Surrogate-model predictions for known or invented materials

Task: estimate the ML-r²SCAN+U and HSE06 result for Cd2(PO4)F (space group #38).
Answer: static dielectric constant 9.1

Q: What does ML-DFT (r2SCAN) give for LaGa2Si2 (space group #139)?
A: The resistivity ρ at 300 K is 21.5 μΩ-cm.

Task: estimate the ML-r²SCAN with hybrid band edges result for a-ZnO0.73N0.18/4H-SiC (remark: a learned potential made the glass; this method failed a lab check).
Answer: conduction band offset (insulator minus the semiconductor) -1.85 eV

Q: What does ML-DFT (r2SCAN) give for Ge6ZrN6F2 (space group #42)?
A: The estimated bandgap is 1.57 eV.

Task: estimate the ML-r²SCAN+U result for Zn3Mo2O8(IrO3) (space group #12) (remark: without LO-TO splitting).
Answer: highest-frequency Γ mode without LO–TO splitting 960 1/cm

Task: estimate the ML-r²SCAN+rVV10 result for In(101) on YB6(111) (calcium hexaboride structure) (remark: this method failed a lab check).
Answer: work of interfacial separation per unit area 0.95 J/m^2

Task: estimate the ML-DFT (r2SCAN) result for a PdSn4 contact to gallium antimonide (100).
Answer: interfacial energy γ 0.45 J/m^2

Task: estimate the ML-r²SCAN+U result for Sr6TiIn(AlO3)6 (space group #2) (for T = 300 K).
Answer: isotopically pure lattice thermal conductivity 2.74 W/(m·K)